These calculated values have been blurred a little, so none is exact

[approximate hybrid DFT (HSE06)] aluminum nitride, N vacancy complexed with Y replacing Al (V_N–Y_Al): E_bind (energy released on pairing) for neutral pair from neutral constituents = 1.5 eV
[approximate hybrid DFT (HSE06)] α-quartz silica, P replacing Si complexed with Hf replacing Si (P_Si–Hf_Si): E_bind (energy released on pairing) for Hf_Si× + P_Si• -> (Hf_Si–P_Si)• = 0.42 eV
[approximate hybrid DFT (HSE06)] gallium nitride, O replacing N complexed with Ge replacing Ga (O_N–Ge_Ga): E_bind (energy released on pairing) for neutral pair from neutral constituents = 0.51 eV
[approximate hybrid DFT (HSE06)] cubic yttria, H interstitial complexed with the Y vacancy (H_i–V_Y): E_bind (energy released on pairing) for neutral pair from neutral constituents = 4.62 eV
[approximate hybrid DFT (HSE06)] m-zirconium dioxide, H interstitial complexed with La replacing Zr (H_i–La_Zr): E_bind (energy released on pairing) for neutral pair from neutral constituents = 4.59 eV
[approximate hybrid DFT (HSE06)] carbon in Fd-3m, cubic, H interstitial complexed with As at a substitutional site (H_i–As_C): E_bind (energy released on pairing) for As_C• + H_i× -> (As_C–H_i)• = -0.52 eV
[approximate hybrid DFT (HSE06)] zinc oxide, Li replacing Zn complexed with Ga replacing Zn (Li_Zn–Ga_Zn) (remark: Li_Zn probably holds its hole too weakly here): E_bind (energy released on pairing) for Ga_Zn• + Li_Zn′ -> (Ga_Zn–Li_Zn)× = 0.3 eV
[approximate hybrid DFT (HSE06)] rutile GeO2 in P42/mnm, F on O's site next to a vacancy of O: E_bind (energy released on pairing) for F_O• + V_O× -> (F_O–V_O)• = 0.06 eV
[approximate hybrid DFT (HSE06)] monoclinic HfO2 in P21/c, Sc on Hf's site next to a vacancy of O: E_bind (energy released on pairing) for neutral pair from neutral constituents = 4.39 eV
[approximate hybrid DFT (HSE06)] IGZO in P2/m, monoclinic, H interstitial complexed with the In vacancy (H_i–V_In), an ordered alloy (remark: v_In–H_i(+2) can rearrange into a lower defect; the host may rearrange around v_In–H_i(+2); the host may rearrange around v_In(0)): E_bind (energy released on pairing) for V_In× + H_i• + h⁺ -> (V_In–H_i)•• = 1.93 eV
[approximate hybrid DFT (HSE06)] 2H-molybdenum disulphide, Re replacing Mo complexed with C replacing S (Re_Mo–C_S) (remark: the donor level of Re_Mo is probably too deep): E_bind (energy released on pairing) for neutral pair from neutral constituents = 1.42 eV
[approximate hybrid DFT (HSE06)] 2H-tungsten disulfide in P6_3/mmc, hexagonal, Nb replacing W complexed with C replacing S (Nb_W–C_S): E_bind (energy released on pairing) for C_S′ + Nb_W′ -> (C_S–Nb_W)′′ = -0.61 eV
[approximate hybrid DFT (HSE06)] disilicon dinitride oxide in Cmc2_1, orthorhombic, N-on-O antisite complexed with a N-on-O antisite (N_O–N_O): E_bind (energy released on pairing) for N_O• + N_O• -> (N_O–N_O)•• = 1.95 eV
[approximate hybrid DFT (HSE06)] monoclinic gallium(III) oxide, C replacing O complexed with Be replacing Ga (C_O–Be_Ga) (remark: Be_Ga–C_O(+5) has rearranged away from the named sites; Be_Ga–C_O(+5) may not be converged): E_bind (energy released on pairing) for Be_Ga• + C_O•••• -> (Be_Ga–C_O)••••• = 4.89 eV
[approximate hybrid DFT (HSE06)] gallium antimonide, H interstitial complexed with the H interstitial (H_i–H_i): E_bind (energy released on pairing) for neutral pair from neutral constituents = 2.9 eV
[approximate hybrid DFT (HSE06)] silicon, H interstitial complexed with Zn at a substitutional site (H_i–Zn_Si): E_bind (energy released on pairing) for neutral pair from neutral constituents = 2.52 eV
[approximate hybrid DFT (HSE06)] gallium arsenide, Mg replacing Ga complexed with an As-on-Ga antisite (Mg_Ga–As_Ga): E_bind (energy released on pairing) for As_Ga× + Mg_Ga′ -> (As_Ga–Mg_Ga)′ = 0.55 eV
[approximate hybrid DFT (HSE06)] rutile tin dioxide, N replacing O complexed with F replacing O (N_O–F_O) (remark: F_O–N_O(+6) can rearrange into a lower defect; F_O–N_O(+6) may not be converged; the host may rearrange around F_O–N_O(+6); N_O(+5) can rearrange into a lower defect; N_O(+5) may not be converged; the host may rearrange around N_O(+5)): E_bind (energy released on pairing) for F_O• + N_O••••• -> (F_O–N_O)•••••• = -0.79 eV
[approximate hybrid DFT (HSE06)] 4H-silicon carbide, C self-interstitial complexed with Mg replacing Si (C_i–Mg_Si) (remark: Mg_Si–C_i can rearrange into a lower defect): E_bind (energy released on pairing) for Mg_Si′′ + C_i× -> (Mg_Si–C_i)′′ = 0.75 eV
[approximate hybrid DFT (HSE06)] hexagonal lanthana, O vacancy complexed with the O vacancy (V_O–V_O): E_bind (energy released on pairing) for V_O• + V_O• -> (V_O–V_O)•• = -0.03 eV
[approximate hybrid DFT (HSE06)] alpha-aluminum oxide in R-3c, rhombohedral, La replacing Al complexed with Ge replacing Al (La_Al–Ge_Al): E_bind (energy released on pairing) for Fermi level at the valence band maximum = -0.19 eV
[approximate hybrid DFT (HSE06)] HfZrO4 in Pc, C on O's site next to C on O's site, an ordered alloy (remark: a level of C_O–C_O may be missing): E_bind (energy released on pairing) for neutral pair from neutral constituents = 4.65 eV
[approximate hybrid DFT (HSE06)] indium phosphide, Sn replacing In complexed with O replacing P (Sn_In–O_P): E_bind (energy released on pairing) for Fermi level at the conduction band minimum = 1.03 eV
[approximate hybrid DFT (HSE06)] beta-Si3N4 in P63/m, Mg on Si's site next to Si on N's site: E_bind (energy released on pairing) for neutral pair from neutral constituents = 5.63 eV
[approximate hybrid DFT (HSE06)] alpha-tin monoxide in P4/nmm, tetragonal, N replacing O complexed with Ga replacing Sn (N_O–Ga_Sn): E_bind (energy released on pairing) for Fermi level in the middle of the gap = 0.38 eV
[approximate hybrid DFT (HSE06)] zinc-blende SiGe, Sn replacing Ge complexed with Ga replacing Si (Sn_Ge–Ga_Si), an ordered alloy (remark: Sn_Ge(0) can rearrange into a lower defect): E_bind (energy released on pairing) for Ga_Si′ + Sn_Ge× -> (Ga_Si–Sn_Ge)′ = 0.29 eV
[approximate hybrid DFT (HSE06)] zirconium silicate in I4_1/amd, tetragonal, Zr vacancy complexed with the O vacancy (V_Zr–V_O) (remark: the host may rearrange around v_Zr(0)): E_bind (energy released on pairing) for neutral pair from neutral constituents = 6.1 eV
[approximate hybrid DFT (HSE06)] rhombohedral perovskite LAO, La vacancy complexed with Ca replacing La (V_La–Ca_La) (remark: the host may rearrange around Ca_La–v_La(0)): E_bind (energy released on pairing) for Ca_La× + V_La× -> (Ca_La–V_La)× = 1.35 eV
[approximate hybrid DFT (HSE06)] cubic boron arsenide in F-43m, cubic, B vacancy complexed with C replacing As (V_B–C_As): E_bind (energy released on pairing) for Fermi level at the valence band maximum = 0.9 eV
[approximate hybrid DFT (HSE06)] bixbyite In2O3 in Ia-3, Hf on In's site next to interstitial O: E_bind (energy released on pairing) for Fermi level in the middle of the gap = 0.93 eV
[approximate hybrid DFT (HSE06)] h-BN in P63/mmc, Be on B's site next to O on N's site: E_bind (energy released on pairing) for neutral pair from neutral constituents = 6.56 eV
[approximate hybrid DFT (HSE06)] magnesium oxide, Ti replacing Mg complexed with B replacing Mg (Ti_Mg–B_Mg) (remark: B_Mg–Ti_Mg can rearrange into a lower defect): E_bind (energy released on pairing) for Fermi level at the valence band maximum = -0.11 eV